Estimated by a model fitted to DFT

HfZrO4 in Pc, Li_Zr-Na_Hf complex, an ordered alloy; ML-estimated HSE06; binding energy of the complex formed via Li_Zr(0) + Na_Hf(-1) → Li_Zr–Na_Hf(-1) 1.47 eV
SiGe, ordered as zinc blende (the real alloy is random), 0 state of interstitial Cr atoms; ML-predicted HSE06; activation energy for migration 0.8 eV
w-AlN, Ga_N substitution next to Ga substituting for N; ML-HSE06; E_B (neutral) 1.6 eV
hexagonal GaN, C interstitial beside an Y atom occupying a Ga site; ML-predicted HSE06 (remark: shallow levels aren't counted); ε(+2/+1) above the valence band maximum 1.18 eV
quartz-type GeO2, magnesium on the germanium site paired with sulfur substituting for oxygen; estimated HSE06; binding energy of the neutral pair 2.74 eV
monoclinic HfO2 in P21/c, complex of a Fe_Hf substitution and Zr in place of one Hf atom; ML-estimated HSE06; binding energy of the complex formed via Fe_Hf(-1) + Zr_Hf(0) → Fe_Hf–Zr_Hf(-1) 0 eV
anatase TiO2, Ta substituting for Ti next to substitutional Li on the Ti site; ML-estimated HSE06; binding energy for E_F pinned at mid-gap 0.36 eV
ZrO2 in P42/nmc, migration of interstitial K, tetragonal, charge +1; ML-estimated r2SCAN; diffusion barrier 1.61 eV